{"compound": "tetragonal In7Pt2La", "space_group": "#139", "system": "(103) facet", "method": "ML-r2SCAN", "work function [eV]": 3.86}
{"compound": "zirconia with a crystalline Ta3Al metal gate, with 7 interfacial O atoms per nm²", "method": "ML-r2SCAN", "remark": "a learned potential made the glass", "unrelaxed work of separation [J/m²]": 2.78}
{"compound": "rhombohedral Ga4LaLi2", "space_group": "#166", "method": "ML-r2SCAN+D4", "shear modulus [GPa]": 41.4}
{"compound": "P2TeS2", "space_group": "C2/m", "method": "ML-r2SCAN+rVV10", "remark": "without LO-TO splitting", "highest zone-center phonon [cm-1]": 485}
{"compound": "monoclinic zirconium molybdate (ZrMo2O8)", "space_group": "#12", "system": "Nb replacing Zr (NbZr)", "method": "ML-HSE06", "remark": "further charges may be stable", "transition level above valence band (+1/0) [eV]": 3.49}
{"compound": "tetragonal ordered Si0.25Ge0.75WO5", "space_group": "#85", "system": "(001) facet", "method": "ML-r2SCAN+U", "ionization potential [eV]": 8.80}
{"compound": "Ag31S36Se14Te19 glass", "method": "ML-r2SCAN+rVV10", "remark": "a learned potential made the glass", "density [g/cm³]": 5.68}
{"compound": "rhombohedral Be4Ba4Si19", "space_group": "#161", "method": "ML-r2SCAN", "estimated band gap [eV]": 0.45}